## 54TeO2·46SiO2 glass
ML-r²SCAN+rVV10 results
remark: a learned potential made the glass
per-atom formation energy: -1.91 eV atom⁻¹

## 81.5SnO2·12.7GeO2·5.8Y2O3 glass
ML-r²SCAN+rVV10 results
remark: a learned potential made the glass
per-atom formation energy: -1.93 eV atom⁻¹